Within ML-DFT-r2SCAN, Al$_2$AsSb (P$\bar{4}$m2, no. 115) is found to have an electron polaron mass of 0.237 m_e. Rb$_9$Nd$_6$Sc$_2$BiS$_{18}$ (C2/m, no. 12) was studied in ML-r2SCAN+rVV10 shifted to the HSE06 gap, where its direct absorption at 589 nm equals 0.0 per μm.